ML-r2SCAN meta-GGA gives Ba2Mg4Zn2BiPd [Pnma] a width of the photon-energy range with hyperbolic dispersion of 0.000 eV.